Keep in mind that the ML-estimated volume per atom V₀ of CrCoSnS6 is 17.97 Å³.

Working with AgHgP₃O₉? Remember its ML-estimated atomic volume Ω is 13.62 Å³.